# Surrogate-model predictions for known or invented materials

With ML-r2SCAN, we obtain for a neutral N vacancy in tetragonal SrLa₂AlN (No. 123) (N-rich) an E_f of 3.37 eV. With ML-r²SCAN+rVV10, we obtain for NaUSiO5 (P-1) a valence-band hole effective mass of 36 m_e. With ML-r2SCAN, we obtain for crystalline MoTiC₂/amorphous ZrO₂, interfacial oxygen 7 nm⁻² (remark: a learned potential made the glass; this method failed a lab check) an effective work function of 4.15 eV. With ML-r²SCAN+rVV10 with HSE06 band edges, we obtain for the Fm3̄m NaI(100)/Cmcm Ta₃N₅(001) interface an E_v(film) - E_v(substrate) of -0.59 eV. Calculations on a (110) slab of orthorhombic Sr₄ScTaO₈ (No. 65) (from the bulk band edges) with ML-HSE06 yield an ionization potential of 4.71 eV. With ML-r²SCAN with HSE06's shift, we obtain for amorphous 33.3Al₂O₃–51.9GeO₂–14.8Y₂O₃ (mol%) (remark: a learned potential made the glass; this method failed a lab check) a predicted E_g (Tauc) of 4.95 eV. With ML-r2SCAN, we obtain for a dilute Al solute in Mo (Im-3m) a solution energy relative to the elemental solute of -0.65 eV. With ML-r²SCAN+rVV10, we obtain for the Au(111)–PtTe₂ monolayer interface an unrelaxed interfacial cleavage energy of 0.94 J m-2. Calculations on R3̄m KLaO₂(101̄4) grown on Fd3̄m Gd₂Sn₂O₇(110) with ML-r²SCAN+rVV10 (remark: this method failed a lab check) yield a work of separation per unit area of 1.15 J m-2. Calculations on a (221) slab of orthorhombic AgCd₃Ga₅AlN₆ (No. 65) with ML-PBEsol yield a vacuum work function of 4.19 eV. Calculations on orthorhombic SrTa₂N₄ (No. 63) with ML-r2SCAN (remark: without LO-TO splitting) yield a highest optical phonon frequency at Γ of 865 cm-1. Calculations on monoclinic Ca₆Pd₂O (No. 14) with ML-r2SCAN yield a heat of formation of -1.00 eV/atom. Calculations on amorphous Si35Sr34Mg22La9 oxynitride with 46% N with ML-r2SCAN (remark: a learned potential made the glass) yield a static relative permittivity ε_r of 13.3. With ML-HSE06+SOC, we obtain for Al0.5Ga0.5As/In0.125Al0.875As0.9375P0.0625 on GaP(001) (remark: this method failed a lab check) an E_c(second layer) - E_c(first layer) of -0.31 eV. Calculations on HfMn6Cu10Sb3O21 (C2/m) with ML-r²SCAN+U yield a valence-band hole effective mass of 7.7 m_e. Calculations on S-doped Ru at 900 K with ML-r2SCAN yield a ΔG_seg at grain boundaries of -1.62 eV. With ML-r²SCAN+rVV10 with HSE06 band edges, we obtain for C2/c Y2SiO5(10-1) on R3c Ag3AsSe3(11-20) an E_v(film) - E_v(substrate) of -3.14 eV. With ML-r²SCAN+rVV10, without spin-orbit coupling, averaged at 300 K, over all directions, we obtain for Al2Fe5B3Se15 (P-1) a mean hole effective mass m_h* of 2.36 m_e. Calculations on orthorhombic Fe₂PtO₄ (No. 62) (at 300 K) with ML-r²SCAN+U yield a lattice contribution to thermal conductivity in the isotopically pure limit of 5.7 W m⁻¹ K⁻¹. With ML-r2SCAN, we obtain for tetragonal Sc₅Si₄ (No. 92) a G-modulus of 60 GPa. Calculations on cubic Zr₂Ti₃Se₈ (No. 227) with ML-r2SCAN yield a bulk modulus B of 64 GPa. Calculations on a F substitutional on O in monoclinic ZrSnO₃ (No. 14) with an ML model of the study of a defect (r²SCAN+rVV10, against HSE06's band edges, with one trapped carrier's self-interaction removed) (remark: further charges may be stable) yield a ΔE_f of the defect at midgap under optimal growth conditions for its formation of 0.33 eV. Calculations on a dilute Sn solute in bcc V with ML-r2SCAN yield a solution energy relative to the elemental solute of -0.46 eV. With ML-r²SCAN+rVV10, we obtain for a (010) slab of monoclinic KSrTiTaO₆ (No. 8) an ionization potential of 6.29 eV. Calculations on GaN covered by amorphous Si₀.₉Sc₀.₁O₁.₁₉N₀.₅₁ with ML-r²SCAN with hybrid band edges (remark: a learned potential made the glass; this method failed a lab check) yield an E_c(insulator) - E_c(semiconductor) of 3.25 eV. With ML-HSE06, we obtain for monoclinic Cu₂CdBi₂O₆ (No. 14) a predicted bandgap of 2.83 eV. Calculations on a neutral C vacancy in monoclinic Ba₃Si₂C₂ (No. 11) (C-rich) with ML-r2SCAN yield an E_f of 1.60 eV. Calculations on YSiHBrF3 (Cmcm) with ML-r2SCAN (remark: without LO-TO splitting) yield a highest optical phonon frequency at Γ of 1875 cm-1. Calculations on tetragonal TaNb₁₄Fe (No. 123) with ML-r2SCAN yield a bulk modulus B of 172 GPa. With ML-r2SCAN, we obtain for amorphous 68.1Ta₂O₅–23.5TiO₂–8.4HfO₂ (mol%) (remark: a learned potential made the glass) a static relative permittivity ε_r of 20.1. With ML-r2SCAN, we obtain for a neutral Zr vacancy in NaZr7Cu2Si6As4 (Cm) (Zr-rich) an E_f of 3.97 eV. Calculations on an interstitial C atom in orthorhombic Cu₂SiS₃ (No. 36) with an ML model of the study of a defect (r²SCAN+rVV10, against HSE06's band edges) (remark: further charges may be stable) yield a ΔE_f of the defect at midgap under optimal growth conditions for its formation of 3.42 eV.